Machine-learning estimates for real and hypothetical materials (not first-principles results):

| Crystal | Space group | Functional | Remark | Predicted band gap [eV] |
|---|---|---|---|---|
| tetragonal SrK2GeTe4 | I-42m, tetragonal | an ML model of an optimally tuned hybrid with spin-orbit coupling | - | 1.6 |
| C6H12N2O5S | P-1 | an ML model of an optimally tuned hybrid with spin-orbit coupling | - | 7.1 |
| orthorhombic BiSmO3 | Ibca, orthorhombic | ML-hybrid DFT (HSE06) | 4f levels left out | 3.5 |
| monoclinic SiAuSN | P2_1/m, monoclinic | ML-hybrid DFT (HSE06) | - | 2.0 |
| monoclinic Sr6N3Se | P2_1/m, monoclinic | ML-hybrid DFT (HSE06) | - | 0.0 |
| monoclinic Be2LiAsH2 | P2_1/m, monoclinic | ML-hybrid DFT (HSE06) | - | 3.4 |
| rhombohedral NbGaPb2O6 | R3, rhombohedral | ML-G0W0 with spin-orbit coupling | - | 3.9 |
| orthorhombic Ca4Te3Se | Cmmm, orthorhombic | ML-hybrid DFT (HSE06) | - | 2.3 |